Surrogate-model predictions

At the ML-r2SCAN+rVV10 level, cubic lithium iodide (111) with a tetragonal pentatungsten trisilicide (101) overlayer (remark: this method failed a lab check: work of separation) shows an interfacial work of separation of 0.83 J/m².

According to ML-r2SCAN+rVV10, P42/nmc Nb4O5(201) on P63/mmc Zr2InN(0001) has an interfacial work of separation of 3.55 J/m².

According to ML-r2SCAN+rVV10, orthorhombic strontium hafnate (010) with a cubic gallium arsenide (100) overlayer has an interfacial work of separation of 1.4 J/m².

According to ML-r2SCAN+rVV10, cubic iridium(111) with an orthorhombic BaAg2(011) overlayer has an interfacial work of separation of 2.45 J/m².

At the ML-r2SCAN+rVV10 level, β-K2SO4(100) with a tetragonal Mo5Ge3(101) overlayer (remark: this method failed a lab check: work of separation) shows an interfacial work of separation of 0.48 J/m².

According to ML-r2SCAN+rVV10, perovskite lanthanum rhodate (100) with a perovskite gadolinium scandate (001) overlayer has an interfacial work of separation of 3.5 J/m².

According to ML-r2SCAN+rVV10, monoclinic germanium disulfide (001) with a rhombohedral MgAl2Se4(0001) overlayer has an interfacial work of separation of 0.19 J/m².

According to ML-r2SCAN+rVV10, L12 NbRh3(100) with a fcc platinum(110) overlayer has an interfacial work of separation of 5.67 J/m².